Estimates, from a fitted model

For each compound: ML-estimated energy of formation [eV/atom]; ML-estimated shear modulus [GPa]; ML-estimated melting point [K]; ML-estimated Debye characteristic temperature [K]
Cd3Ni8 = -0.02 51 1267 312
Y3NbZnO8 = -3.36 68 2062 475
YC (yttrium monocarbide) = -0.56 62 2322 460
Pm-3m AgNi = 0.16 45 1286 289
INdO = -2.98 23 1691 203
CaSeSn4 = -0.56 23 868 205
PdCdO3 = -0.86 55 1339 364
B2Pr = -0.56 110 2162 539
Ag2I3Na = -0.67 5.7 621 105
Al2CdCu = -0.10 41 847 333
ClScSe = -2.13 20 1413 248
P2Sb = -0.05 28 950 277
Nd0.2Eu0.8CoO2.982 = -2.48 90 1846 458
AlF6Ir = -2.61 43 1059 387
F6SnSr = -3.28 16 1144 241
LuPd2 = -0.87 50 1872 244
B2Mg17 = -0.04 25 897 425
MoO7Sr4 = -2.90 52 2163 399
Fe13Rb = 0.08 56 1480 360
GaN2Na3 = -0.33 35 1077 432
I4K2Zn = -1.32 5.1 692 112
Br21K6Sn3Tm = -1.48 6.2 770 132
CsKCl2 = -2.28 9 924 176
Li3Rh2 = -0.14 32 981 335
F4RbTb = -3.97 25 1310 289
BHI5Rh = -0.23 6.3 472 111
OsSb1.9Ge0.1 = -0.10 74 1515 290
MnO3Pb = -1.62 54 1368 327
P4/mbm Si5V2 = -0.35 140 1766 749
I7Re3Se7 = -0.20 11 746 135
BiN (bismuth(III) nitride) = 0.37 50 1049 239
skutterudite RuSb3 = -0.23 58 1256 269